Within ML-RPBE, the (100) surface of orthorhombic ZnCdIn2Sb2Te2 [P212121] is found to have an adsorption energy of H by RPBE of 0.80 eV. monolayer BiOCl/AuAl2(111) was studied in ML-r2SCAN+rVV10, where its unrelaxed work of separation equals 0.35 J/m². Within ML-r2SCAN+rVV10 with HSE06 band edges, Pd(110) (Fm-3m) on top of Cs2TeBr6(111) (Fm-3m) (remark: this method failed a lab check) is found to have an electron barrier of 0.64 eV. Within ML-r²SCAN, amorphous Zn48Ga13Te39 (remark: a learned potential made the glass) is found to have a static dielectric constant of 16.7. Within ML-r2SCAN+rVV10, a-ZrO2-Nb2O5-TiO2 (molar ratio 82:12.4:5.6) (remark: a learned potential made the glass) is found to have a density of 5.28 g/cm³. Within ML-r²SCAN, a dilute Sb solute in Pt [Fm-3m] is found to have a heat of solution from its element of -0.57 eV. Within ML-r²SCAN, the (10-1) surface of monoclinic Pt2Si3 [P21/c] is found to have a work function of 4.88 eV. The (001) surface of orthorhombic MoNi2Ir [Cmcm] was studied in ML-r²SCAN, where its adsorption energy of H by r2SCAN equals -0.83 eV. Within ML-r²SCAN, orthorhombic Ca3Ru2Zn9 [Immm] is found to have a plasma frequency of 3.37 eV. Within ML-r²SCAN, orthorhombic Ag2Au3Zn2 [Amm2] is found to have a formation energy of -0.13 eV/atom. The (22-1) surface of monoclinic VSiS3 [C2/c] was studied in ML-r2SCAN+U, where its ionization potential equals 5.41 eV. Within ML-r2SCAN and r2SCAN+rVV10, cubic InBH4 [F-43m] is found to have an electronic permittivity of 3.90.